ML estimates for real and hypothetical materials:

| Compound | Space group | Case | Theory | Remark | Result |
|---|---|---|---|---|---|
| bismuth oxide (010)/yttrium oxyfluoride (0001) stack | - | - | ML-r2SCAN+rVV10 with HSE06 band edges | - | valence band lineup (Bi2O3 measured from YOF) 1.29 eV |
| lanthanum hafnate (110)/indium monosulfide (010) stack, coincidence cell 4 | - | - | ML-r2SCAN+rVV10 with HSE06 band edges | - | valence band lineup (La2Hf2O7 measured from InS) -1.59 eV |
| Lu3TaSb4(201) slab | Cmmm, no. 65 | - | ML-DFT-r2SCAN | - | adsorption energy E_ads of O at the r2SCAN level -1.60 eV |
| rhodium (111) in contact with N-terminated ditantalum nitride (11−21) | - | - | ML-r2SCAN+rVV10 | this method failed a lab check | ideal work of separation 3.44 J/m2 |
| aluminum (001) in contact with YLF (101) | - | - | ML-r2SCAN+rVV10 | this method failed a lab check | ideal work of separation 0.34 J/m2 |
| CoFe3IrS13 | P2_1, no. 4 | Br at the S position (BrS), at the defect's most favorable μ limit | ML-r2SCAN with HSE06 band edges | further charges may be stable | defect formation enthalpy with the Fermi energy at midgap 2.09 eV |
| melt-quenched amorphous silicon boron yttrium oxynitride (Si0.76B0.14Y0.1O0.901N0.653) | - | - | ML-r2SCAN+rVV10 | a learned potential made the glass | mass density ρ_m 2.87 g/cc |
| Cr | Im-3m, no. 229 | dilute Ti solute | ML-DFT-r2SCAN | - | solution energy E_sol (elemental solute reference) 0.39 eV |